# Learned estimates of DFT results for possibly hypothetical materials (not calculations)

With ML-r²SCAN + spin-orbit coupling, we obtain for triclinic C₁₂H₁₁CdCl₂Si₅O₃ in No. 2 a linear spin-splitting coefficient of the conduction band of 0.0000 eV Å. With ML-r²SCAN + spin-orbit coupling, we obtain for orthorhombic LiScSnS₄ in No. 74 a linear spin-splitting coefficient of the conduction band of 0.0000 eV Å. With ML-r²SCAN + spin-orbit coupling, we obtain for monoclinic K₅NbO₅ in No. 15 a linear spin-splitting coefficient of the conduction band of 0.0000 eV Å. With ML-r²SCAN + spin-orbit coupling, we obtain for trigonal PbZn₂(BO₃)₂ in No. 147 a linear spin-splitting coefficient of the conduction band of 0.0000 eV Å. With ML-r²SCAN + spin-orbit coupling, we obtain for orthorhombic SrAl₄Se₇ in No. 31 a linear spin-splitting coefficient of the conduction band of 0.0698 eV Å. Calculations on KCaF3 in Pm-3m with ML-r²SCAN + spin-orbit coupling yield a linear spin-splitting coefficient of the conduction band of 0.0000 eV Å. With ML-r²SCAN + spin-orbit coupling, we obtain for C8H18Sr2O9 in P2/c a linear spin-splitting coefficient of the conduction band of 0.0000 eV Å. With ML-r²SCAN + spin-orbit coupling, we obtain for SbZnF5 in C2/c a linear spin-splitting coefficient of the conduction band of 0.0000 eV Å. Calculations on tetragonal RbLiCa₂O₃ in No. 136 with ML-r²SCAN + spin-orbit coupling yield a linear spin-splitting coefficient of the conduction band of 0.0000 eV Å. Calculations on tetragonal Ca₆MnO₇(OH) in No. 107 with ML-r²SCAN + spin-orbit coupling yield a linear spin-splitting coefficient of the conduction band of 0.0561 eV Å. Calculations on monoclinic Ag₂Hg₂GeO₅ in No. 5 with ML-r²SCAN + spin-orbit coupling yield a linear spin-splitting coefficient of the conduction band of 0.1327 eV Å. Calculations on C9H6IIr in Cmme with ML-r²SCAN + spin-orbit coupling yield a linear spin-splitting coefficient of the conduction band of 0.0000 eV Å. Calculations on monoclinic K₄Li₄Ga₂Ge₂S₁₁ in No. 15 with ML-r²SCAN + spin-orbit coupling yield a linear spin-splitting coefficient of the conduction band of 0.0000 eV Å. Calculations on AgCr5S8 in P21/m with ML-r²SCAN + spin-orbit coupling yield a linear spin-splitting coefficient of the conduction band of 0.0001 eV Å. With ML-r²SCAN + spin-orbit coupling, we obtain for tetragonal La₂ReO₅ in No. 87 a linear spin-splitting coefficient of the conduction band of 0.0000 eV Å. With ML-r²SCAN + spin-orbit coupling, we obtain for monoclinic Ca₂HgBr₆ in No. 12 a linear spin-splitting coefficient of the conduction band of 0.0000 eV Å.